Estimates for ideal, clean interfaces

Formula  Method  Remark  Work of separation [J/m²]
Heusler Co2FeGa (100)/cubic MgAl2O4 (100)  ML-r²SCAN+rVV10  this method failed a lab check: work of separation  2.4
orthorhombic Ir3Si4 (100)/hexagonal Cd (10-10)  ML-r²SCAN+rVV10  -  2
hexagonal Sr (0001)/hexagonal BaAgSb (0001)  ML-r²SCAN+rVV10  this method failed a lab check: work of separation  0.8
P63/mmc NbSe2(0001) on P4/nmm ZrS(001)  ML-r²SCAN+rVV10  -  0.7
orthorhombic IrSi (011)/chalcopyrite CaGeN2 (100)  ML-r²SCAN+rVV10  this method failed a lab check: work of separation  3.1
Ibam SiS2(010) on F-43m GaP(100)  ML-r²SCAN+rVV10  -  0.3
orthorhombic Co2Si (101)/WC-type MoP (10-10)  ML-r²SCAN+rVV10  -  4
C15 YRh2 (100)/cubic ZrRh3 (110)  ML-r²SCAN+rVV10  -  3.9
P63/mmc Ru(10-11) on R-3m Sb(01-15)  ML-r²SCAN+rVV10  -  2.6
cubic ZrN (100)/D03 LaMg3 (111)  ML-r²SCAN+rVV10  -  1.6
fcc Ag (100)/cubic ZnGa2O4 (110)  ML-r²SCAN+rVV10  this method failed a lab check: work of separation  1
Cmcm LaRh(010) on Pm-3m LaMg(111)  ML-r²SCAN+rVV10  -  1.5
tetragonal Cu2HgSiTe4 (001)/cubic Hg3S2Cl2 (100)  ML-r²SCAN+rVV10  -  0.5
hcp Tl (10-10)/CsCl-type ThTe (110)  ML-r²SCAN+rVV10  -  1.1
tetragonal Ir3Si (001)/body-centered tetragonal In (001)  ML-r²SCAN+rVV10  -  3.3
Im-3m K(111) on P63/mmc Sr(0001)  ML-r²SCAN+rVV10  -  0.4
hexagonal Ru (0001)/orthorhombic Mo2C (010)  ML-r²SCAN+rVV10  -  5.1
tetragonal Sn (100)/monoclinic TaON (11-1)  ML-r²SCAN+rVV10  this method failed a lab check: work of separation  0.7
ε-ZnO2H2 (001)/trigonal CaSb2O6 (11-20)  ML-r²SCAN+rVV10  -  1.9
orthorhombic Nb2B3 (010)/cubic Laves phase PrPt2 (110)  ML-r²SCAN+rVV10  -  3.7
Pm-3m TbHg(110) on P63/mmc CuS(0001)  ML-r²SCAN+rVV10  -  2.8
cubic RuSi (100)/rhombohedral ZnCO3 (10-14)  ML-r²SCAN+rVV10  -  0.7
D03 LaMg3 (111)/hexagonal Hf2S (0001)  ML-r²SCAN+rVV10  -  2.4
cubic ZrIr3 (110)/cubic AlP (100)  ML-r²SCAN+rVV10  this method failed a lab check: work of separation  4